Values estimated by a neural network for real and hypothetical materials (not first-principles results):

| crystal | symmetry | method | predicted offset of the absorption onset above the band gap [eV] |
|---|---|---|---|
| LaCo$_2$AlO$_5$ | #12 | ML-r²SCAN+U shifted to the HSE06 gap | 0.402 |
| B2H2O4 | I23 | ML-r²SCAN+rVV10 shifted to the HSE06 gap | 0.501 |
| Cs$_6$Rb$_2$BaEuBi$_4$ | #1 | ML-r²SCAN+rVV10 shifted to the HSE06 gap | 0.316 |
| Sr$_{14}$Y$_7$Ti$_2$Bi$_7$Se$_{40}$ | #1 | ML-r²SCAN+rVV10 shifted to the HSE06 gap | 0.117 |
| Li$_2$TcF$_6$ | #162 | ML-r²SCAN shifted to the HSE06 gap | 0.075 |
| CaZr2O5 | Pmmn | ML-r²SCAN shifted to the HSE06 gap | 0.558 |
| Tl$_2$ScGaCl$_6$ | #148 | ML-r²SCAN+rVV10 shifted to the HSE06 gap | 0.172 |
| Ni$_3$HfO$_5$ | #2 | ML-r²SCAN+U shifted to the HSE06 gap | 0.171 |
| CsZrF$_5$ | #14 | ML-r²SCAN shifted to the HSE06 gap | 0.106 |
| K$_2$Mg$_2$NiH$_6$ | #62 | ML-r²SCAN shifted to the HSE06 gap | 0.222 |
| C$_5$H$_5$ClO$_2$ | #14 | ML-r²SCAN+rVV10 shifted to the HSE06 gap | 0.064 |
| Sr2PdSbO6 | C2/m | ML-r²SCAN shifted to the HSE06 gap | 0.136 |
| CsNpSe$_2$ | #194 | ML-r²SCAN+rVV10 shifted to the HSE06 gap | 0.175 |
| Rb$_3$Na$_7$MgTl$_2$Re$_2$Br$_{20}$ | #148 | ML-r²SCAN+rVV10 shifted to the HSE06 gap | 0.130 |
| UNa3Br7 | P1, No. 1 | ML-r²SCAN+U shifted to the HSE06 gap | 0.356 |
| NiGa$_2$O$_6$ | #64 | ML-r²SCAN+U+rVV10 shifted to the HSE06 gap | 0.215 |
| LiAlCl$_4$ | #82 | ML-r²SCAN shifted to the HSE06 gap with spin–orbit coupling | 0.137 |
| Na$_2$ZrI$_2$Br$_4$ | #139 | ML-r²SCAN+rVV10 shifted to the HSE06 gap | 0.163 |
| La$_2$BeI$_5$Br$_3$ | #174 | ML-r²SCAN shifted to the HSE06 gap with spin–orbit coupling | 0.117 |
| KGaSe$_2$ | #6 | ML-r²SCAN+rVV10 shifted to the HSE06 gap | 0.151 |
| SrPb$_2$UO$_6$ | #14 | ML-r²SCAN shifted to the HSE06 gap | 0.340 |
| Mg$_{12}$Sb$_4$AsPN$_2$ | #26 | ML-r²SCAN shifted to the HSE06 gap with spin–orbit coupling | 0.243 |
| Pb$_7$Sb$_2$F$_{20}$ | #44 | ML-r²SCAN+rVV10 shifted to the HSE06 gap | 0.136 |
| AgAu$_2$PS$_4$ | #23 | ML-r²SCAN shifted to the HSE06 gap with spin–orbit coupling | 0.454 |